| Compound | Functional | Remark | Density [g cm⁻³] |
|---|---|---|---|
| amorphous Al52Ba22Pb14Co12 oxide | ML-r2SCAN+rVV10 | a learned potential made the glass | 4.7 |
| non-crystalline barium-tellurium (17 at.% Ba and 83 at.% Te) | ML-r2SCAN+rVV10 | a learned potential made the glass | 5.6 |
| amorphous Hf84B16 oxide | ML-r2SCAN+rVV10 | a learned potential made the glass | 8.6 |
| non-crystalline In-Sn-Zn-Hf-O (cation ratio In:Sn:Zn:Hf = 54:29:9:8) | ML-r2SCAN+rVV10 | a learned potential made the glass | 7.0 |